Estimated by a model fitted to DFT

Within ML-r2SCAN+rVV10, Pm-3m Ti3InN(100) on Pnnm In4Se3(010) (remark: this method failed a lab check: work of separation) is found to have a work of interfacial separation of 1.19 J m-2.

the Au(001)/HfO$_2$(001) (baddeleyite structure) interface was studied in ML-r2SCAN+rVV10 (remark: this method failed a lab check: a work of adhesion's change between two substrates), where its work of separation (WoS) equals 0.82 J m-2.

C2/m CuAl(10-1) on Pm-3m YPt3(100) was studied in ML-r2SCAN+rVV10, where its work of interfacial separation equals 4.61 J m-2.

P63/mmc Co(0001) on Fm-3m Al(111) was studied in ML-r2SCAN+rVV10, where its work of interfacial separation equals 3.63 J m-2.

Pm-3m TiRe(100) on Fm-3m Fe3Al(100) was studied in ML-r2SCAN+rVV10, where its work of interfacial separation equals 5.97 J m-2.

Fm-3m Pd(110) on F-43m AlP(111)A was studied in ML-r2SCAN+rVV10 (remark: this method failed a lab check: work of separation), where its work of interfacial separation equals 3.35 J m-2.

P$\bar{3}$m1 La$_2$O$_3$(0001) covered by Cmcm YGe(111) was studied in ML-r2SCAN+rVV10 (remark: this method failed a lab check: work of separation), where its work of interfacial separation equals 1.34 J m-2.

Pnma BaH$_2$(001) covered by R$\bar{3}$c InF$_3$(11$\bar{2}$0) was studied in ML-r2SCAN+rVV10, where its work of interfacial separation equals 1.12 J m-2.

R$\bar{3}$m RbLaO$_2$(10$\bar{1}$4) covered by Cmc2$_1$ SrBi$_2$Ta$_2$O$_9$(100) was studied in ML-r2SCAN+rVV10, where its work of interfacial separation equals 1.24 J m-2.

Within ML-r2SCAN+rVV10, R$\bar{3}$m RbTmO$_2$(10$\bar{1}$4) covered by Cmcm KCuO$_2$(110) is found to have a work of interfacial separation of 0.56 J m-2.

Within ML-r2SCAN+rVV10, R-3m KNdS2(10-14) on Fm-3m NaBr(100) is found to have a work of interfacial separation of 0.57 J m-2.

Within ML-r2SCAN+rVV10, Aea2 Si$_2$CN$_4$(100) covered by Fm$\bar{3}$m RbBr(100) is found to have a work of interfacial separation of 0.4 J m-2.